Neural-network predictions for real and hypothetical materials

ML-r2SCAN run on HfO2 (I41/amd), (100) surface, from the bulk band edges finished: valence band maximum below the vacuum level = 7.12 eV
ML-r²SCAN+rVV10 run on non-crystalline Se0.63Ge0.26As0.11 (remark: a learned potential made the glass) finished: mass per unit volume = 4.21 g/cc
ML-r²SCAN+rVV10 with HSE06 band edges run on SrWO4(101) with an Ag(100) overlayer (remark: this method failed a lab check) finished: ΦBn = 2.28 eV
an ML model of a learned potential run on non-crystalline Si0.54Mg0.26Y0.17Al0.03O1.64 finished: density (d) = 3.01 g/cc
ML-r2SCAN run on AgAlGeS4 (I-4) finished: direction-averaged phonon thermal conductivity of the isotopically pure crystal at 300 K from the Boltzmann transport equation with r2SCAN = 2.51 W m-1 K-1
ML-r²SCAN+rVV10 with HSE06 band edges run on Cd(10-10) contact to SnSe2 monolayer (remark: this method failed a lab check) finished: ΦBn = 0.03 eV
ML-r²SCAN+rVV10 run on Sr3CaNi2 (C2/m) finished: incompressibility = 17.5 GPa
ML-HSE06 run on Ba2Ga6O11 (Pnnm), hydrogen-for-oxygen substitution (remark: further charges may be stable) finished: charge-state transition level (0/−) referenced to the VBM = 3.95 eV
ML-r2SCAN run on non-crystalline P0.32Se0.3As0.19Ge0.19 (remark: a learned potential made the glass) finished: static dielectric constant ε0 = 12.6
ML-r2SCAN run on AgAlS2 (I-42d), (106) surface plane finished: surface energy γ = 0.64 J m-2
ML-PBEsol run on In2Ga (P-62c) finished: intrinsic resistivity at 300 K = 17.5 μΩ cm
ML-r2SCAN run on U8MnCu2Ge12Os14 (C222), (021) surface plane finished: r2SCAN Ead(H2O) = -0.80 eV